Machine-learning estimates, not calculations

According to ML-predicted HSE06, Sn on Ga's site next to interstitial F in wurtzite GaN (remark: shallow levels aren't counted) has a transition level above valence band (+2/0) of 0.12 eV. At the estimated HSE06 level, Se substituting for O and Sc substituting for Zr side by side in monoclinic ZrO2 (P21/c) (remark: shallow levels aren't counted) shows a transition level above valence band (+4/+3) of 0.24 eV. At the surrogate HSE06 level, Ga at a site normally held by Si with a single Si vacancy as its nearest neighbour in sinoite (Si2N2O) (remark: shallow levels aren't counted) shows a thermodynamic charge transition level (-1/-3) from the valence band of 3.23 eV. According to ML-HSE06, Ca at an Al site beside an Al_As substitution in zinc-blende AlAs (F-43m) (remark: shallow levels aren't counted) has a thermodynamic +2/+1 level above the valence band of 0.17 eV. At the estimated HSE06 level, the P_N-Sr_B pair in bulk hexagonal BN (remark: shallow levels aren't counted) shows a -1/-2 level, VBM-referenced of 5.11 eV. According to estimated HSE06, Hf on In's site next to Se on P's site in zinc-blende InP (remark: shallow levels aren't counted) has a +2/0 level relative to the VBM of 1.34 eV. At the ML-estimated HSE06 level, a nearest-neighbor pair of an extra, interstitial nitrogen atom and a Li_i interstitial in α-quartz SiO2 (remark: shallow levels aren't counted) shows a transition level for +3/+2 relative to the VBM of 0.2 eV. At the ML-predicted HSE06 level, a complex of an As_Cu substitution and a vacancy on the Cu site in cuprite Cu2O (remark: shallow levels aren't counted) shows a thermodynamic charge transition level (0/-1) from the valence band of 1.66 eV. At the ML-predicted HSE06 level, substitutional Mn on the Al site paired with S at a site normally held by N at nearest-neighbour distance in wurtzite AlN (remark: shallow levels aren't counted) shows a transition level above valence band (+1/0) of 1.79 eV. At the ML-estimated HSE06 level, the first-neighbour pair formed by Sr on the In sublattice and the In vacancy in c-In2O3 (remark: shallow levels aren't counted) shows a transition level above valence band (0/-1) of 1.48 eV. According to ML-predicted HSE06, the W-on-In substitution with an interstitial N atom as its nearest neighbour in InGaZnO4 (P2/m) (an ordered alloy) (remark: shallow levels aren't counted) has a +5/+4 level relative to the VBM of 0.13 eV. At the estimated HSE06 level, F on C's site next to Te on Si's site in 4H-SiC (remark: shallow levels aren't counted) shows a ε(+3/+2) above the valence band maximum of 1.33 eV. According to surrogate HSE06, a nearest-neighbor pair of carbon substituting for hafnium and beryllium in place of one hafnium atom in monoclinic HfO2 (P21/c) (remark: shallow levels aren't counted) has a transition level above valence band (+1/0) of 0.87 eV. At the estimated HSE06 level, the Si_C-Fe_i pair in diamond (C) (remark: shallow levels aren't counted) shows a position of the 0/-1 level above the VBM of 4.51 eV. According to surrogate HSE06, a nearest-neighbor pair of substitutional Sc on the W sublattice and K substituting for W in 2H-WSe2 (P63/mmc) (remark: shallow levels aren't counted) has a transition level above valence band (-2/-3) of 1.04 eV. At the ML-HSE06 level, Mn on the Mo sublattice with Ge occupying one Mo site as its nearest neighbour in 2H-MoS2 (P63/mmc) (remark: shallow levels aren't counted) shows a transition level above valence band (0/-1) of 0.32 eV. At the ML-predicted HSE06 level, Sb on Si's site next to interstitial Li in diamond cubic Si (Fd-3m) (remark: shallow levels aren't counted) shows an energy of the +2/0 transition above the valence band top of 0.99 eV. At the estimated HSE06 level, the C-on-O substitution and a vacancy on the O sublattice on neighbouring sites in rutile TiO2 (remark: shallow levels aren't counted) shows a transition level above valence band (+8/+6) of 1.88 eV. At the estimated HSE06 level, a single Fe atom replacing Al in the first coordination shell of one Mg atom in place of a host Al atom in α-Al2O3 (remark: shallow levels aren't counted) shows a +1/0 level relative to the VBM of 0.85 eV. According to ML-predicted HSE06, iodine replacing a fluorine atom paired with a Ca_i interstitial in fluorite CaF2 (remark: shallow levels aren't counted) has a ε(+3/+2) above the valence band maximum of 1.63 eV. According to ML-HSE06, the Na_Hf-H_i complex in HfZrO4 (Pc) (an ordered alloy) (remark: shallow levels aren't counted) has a thermodynamic charge transition level (+2/+1) from the valence band of 0.55 eV. At the surrogate HSE06 level, interstitial Be paired with an O_i interstitial in monoclinic Ga2O3 (remark: shallow levels aren't counted) shows a location of ε(+2/0) above the valence band edge of 2.06 eV. At the ML-estimated HSE06 level, the Fe_i-K_i complex in wurtzite BeO (remark: shallow levels aren't counted) shows a thermodynamic charge transition level (+4/+3) from the valence band of 1.06 eV. According to estimated HSE06, a complex of one O atom in place of a host Ge atom and interstitial O at nearest-neighbour separation in diamond-cubic Ge (Fd-3m) (remark: shallow levels aren't counted) has a +1/0 level, VBM-referenced of 0.16 eV. According to ML-predicted HSE06, N at an interstitial site paired with the H interstitial at nearest-neighbour distance in rutile SnO2 (P42/mnm) (remark: shallow levels aren't counted) has a transition level above valence band (+2/0) of 1.39 eV. At the surrogate HSE06 level, Cu on Zn's site next to Sb on Zn's site in wurtzite ZnO (P63mc) (remark: shallow levels aren't counted) shows a +1/0 charge-state transition energy above the VBM of 2.29 eV. At the ML-estimated HSE06 level, the nearest-neighbour configuration of the Ba-on-Ga substitution and an interstitial Li atom in zinc-blende GaAs (F-43m) (remark: shallow levels aren't counted) shows a transition level above valence band (+1/0) of 0.1 eV. At the estimated HSE06 level, the C_Si-Cd_Si pair in beta-Si3N4 (P63/m) (remark: shallow levels aren't counted) shows a position of the 0/-1 level above the VBM of 1.14 eV. At the surrogate HSE06 level, a nearest-neighbor pair of a Ga vacancy and Al in place of one Ga atom in zinc-blende GaSb (remark: shallow levels aren't counted) shows a (-1/-2) level measured from the valence band maximum of 0.28 eV. According to surrogate HSE06, one C atom in place of a host O atom with the N-on-O substitution as its nearest neighbour in MgO (Fm-3m) (remark: shallow levels aren't counted) has a ε(+5/+3) referenced to the valence band edge of 1.01 eV. At the ML-predicted HSE06 level, silver replacing a germanium atom paired with bismuth in place of one germanium atom in SiGe, ordered as zinc blende (the real alloy is random) (remark: shallow levels aren't counted) shows a thermodynamic 0/-1 level above the valence band of 0.62 eV. According to surrogate HSE06, a nearest-neighbor pair of substitutional Si on the Y sublattice and a Ga_Y substitution in cubic Y2O3 (Ia-3) (remark: shallow levels aren't counted) has a ε(-2/-3) − E_V of 5.2 eV.